At the ML-r²SCAN+rVV10 level, amorphous SiO₂-B₂O₃-BaO (molar ratio 58.3:19:22.6) (remark: a learned potential made the glass) shows a Young's modulus of 46.0 GPa.
According to ML-r²SCAN, a dilute P impurity in fcc Pd has a heat of solution from its element of -0.94 eV.
According to ML-r²SCAN+rVV10, amorphous Si₀.₅₇Al₀.₄₃O₁.₃₄N₀.₂₉ (remark: a learned potential made the glass) has a formation energy of -2.65 eV/atom.
According to ML-r²SCAN, Hf4TaC5 [Imm2] has a shear modulus of 212 GPa.
According to ML-r²SCAN with HSE06's shift, amorphous Nb₂O₅-SiO₂-TiO₂ (20.7 mol% SiO₂ and 6.9 mol% TiO₂, balance Nb₂O₅) (remark: a learned potential made the glass; this method failed a lab check) has an estimated Tauc gap of 4.21 eV.
According to ML-r²SCAN+rVV10, SrCd₂Sb₂ [P-1] has a hole mass of 0.33 m_e.
According to ML-r²SCAN, Ca3ZnF8 [R-3m] has a shear modulus of 35.8 GPa.